Estimated by a model fitted to DFT

* InGaZnO4 (space group P2/m), Hf on Ga's site next to P on Zn's site, an ordered alloy: surrogate hybrid DFT (HSE06) E_bind for (Hf_{Ga}–P_{Zn})^{••••} from Hf_{Ga}^{•} + P_{Zn}^{•••} (energy released on pairing) -0.64 eV
* silicon-I, nitrogen–cobalt complex (N_{i}–Co_{i}): ML-estimated hybrid DFT (HSE06) E_bind for (Co_{i}–N_{i})^{•} from Co_{i}^{•} + N_{i}^{×} (energy released on pairing) 0.89 eV
* rock salt magnesium oxide, yttrium–tin complex (YMg–SnMg): ML-predicted hybrid DFT (HSE06) E_bind for (Sn_{Mg}–Y_{Mg})^{•••} from Sn_{Mg}^{••} + Y_{Mg}^{•} (energy released on pairing) -0.86 eV
* hexagonal silicon carbide (SiC) (space group P63mc, No. 186), migration of the N_{Si}–V_{Si} pair, 4H, charge state 0: estimated DFT (r2SCAN) migration barrier 6.61 eV
* monoclinic hafnia, cobalt–aluminum complex (Co_{i}–Al_{Hf}): ML-estimated hybrid DFT (HSE06) E_bind for (Al_{Hf}–Co_{i})′ from Al_{Hf}′ + Co_{i}^{×} (energy released on pairing) 0.69 eV
* alpha-aluminum oxide, zinc–molybdenum complex (ZnAl–MoAl): ML-estimated hybrid DFT (HSE06) E_bind for (Mo_{Al}–Zn_{Al})^{••} from Mo_{Al}^{•••} + Zn_{Al}′ (energy released on pairing) 1.48 eV
* cubic gallium phosphide (GaP) (space group F-43m, No. 216), Sb_{i} diffusion, zinc-blende, charge state +1: ML-DFT (r2SCAN) migration barrier 0.95 eV
* wurtzite gallium nitride, yttrium–carbon complex (YGa–CGa): surrogate hybrid DFT (HSE06) (remark: shallow levels aren't counted) (+1/0) CTL above the VBM 3.04 eV
* orthorhombic titanium disilicide (TiSi2) (space group Fddd, No. 70), migration of the Ba_{Si}–V_{Si} pair, C54: ML-DFT (r2SCAN) migration barrier 1.93 eV
* β-Ga2O3 (space group C2/m), Ag on Ga's site next to interstitial H: surrogate hybrid DFT (HSE06) (remark: shallow levels aren't counted) (0/-1) CTL above the VBM 1.56 eV
* tetragonal zirconium dioxide (ZrO2) (space group P42/nmc, No. 137), Fe_{i} diffusion, tetragonal, charge state +2: ML-hybrid DFT (HSE06) migration barrier 2.18 eV
* hexagonal tungsten disulfide (WS2) (space group P63/mmc, No. 194), P_{i} diffusion, bulk 2H, charge state 0: ML-DFT (r2SCAN) migration barrier 0.97 eV
* bromellite (beryllium oxide), titanium–titanium complex (TiBe–TiBe): surrogate hybrid DFT (HSE06) E_bind for neutral defects (energy released on pairing) 1.02 eV
* 2H-molybdenum disulphide (space group P63/mmc, No. 194), tantalum–copper complex (TaMo–CuMo): ML-predicted hybrid DFT (HSE06) E_bind for (Cu_{Mo}–Ta_{Mo})^{×} from Cu_{Mo}^{×} + Ta_{Mo}′ + h⁺ (energy released on pairing) 0.34 eV
* germanium-I, copper–selenium complex (Cu_{i}–Se_{Ge}): ML-estimated hybrid DFT (HSE06) E_bind for (Se_{Ge}–Cu_{i})^{•} from Se_{Ge}^{••} + Cu_{i}^{•} + 2 e⁻ (energy released on pairing) 0.17 eV
* wurtzite aluminum nitride (space group P63mc, No. 186), germanium–barium complex (GeAl–BaAl): surrogate hybrid DFT (HSE06) (remark: shallow levels aren't counted) (+1/0) CTL below the CBM 4.42 eV
* hexagonal lanthana, vacancy–indium complex (VLa–InLa): surrogate hybrid DFT (HSE06) (remark: shallow levels aren't counted) (-3/-5) CTL below the CBM 0.31 eV
* cubic boron nitride (BN) (space group F-43m, No. 216), Co_{i} diffusion, zinc-blende, charge state +3: ML-estimated DFT (r2SCAN) migration barrier 3.34 eV
* AlAs (space group F-43m), Ga migration by the interstitial mechanism, zinc-blende, charge +1: surrogate hybrid DFT (HSE06) migration barrier 1.23 eV
* β-silicon nitride, lithium–vacancy complex (Li_{i}–V_{N}): ML-hybrid DFT (HSE06) E_bind for (V_{N}–Li_{i})^{×} from V_{N}′ + Li_{i}^{•} (energy released on pairing) 2.04 eV
* tetragonal ordered In0.5Ga0.5As (space group P-4m2, No. 115), W_{i} diffusion, ordered zinc-blende, charge state +6: ML-DFT (r2SCAN) migration barrier 1.93 eV
* monoclinic ordered Hf0.5Zr0.5O2 (space group Pc, No. 7), strontium–carbon complex (SrZr–CZr), chemically ordered alloy: ML-hybrid DFT (HSE06) E_bind for (C_{Zr}–Sr_{Zr})^{•} from C_{Zr}^{•} + Sr_{Zr}^{×} (energy released on pairing) 1.68 eV
* cubic titanium carbide (TiC) (space group Fm-3m, No. 225), migration of the Ru_{C}–V_{C} pair, rock-salt: estimated DFT (r2SCAN) migration barrier 4.65 eV
* cuprite copper(I) oxide, vacancy–tungsten complex (VO–WCu): estimated hybrid DFT (HSE06) E_bind for (W_{Cu}–V_{O})^{•} from W_{Cu}^{•} + V_{O}^{×} (energy released on pairing) 0.07 eV
* alpha-quartz germania, niobium–nitrogen complex (NbGe–NO): ML-estimated hybrid DFT (HSE06) (remark: shallow levels aren't counted) (+2/+1) CTL below the CBM 4.69 eV
* hexagonal zinc oxide (ZnO) (space group P63mc, No. 186), Ga_{i} diffusion, wurtzite, charge state +1: ML-predicted DFT (r2SCAN) migration barrier 0.94 eV
* fluorite calcium fluoride, vacancy–zinc complex (VCa–ZnCa): ML-predicted hybrid DFT (HSE06) E_bind for Fermi energy at mid-gap (energy released on pairing) 0.28 eV
* sinoite (disilicon dinitride oxide), copper–chlorine complex (Cu_{i}–Cl_{N}): surrogate hybrid DFT (HSE06) (remark: shallow levels aren't counted) (-1/-3) CTL above the VBM 6.38 eV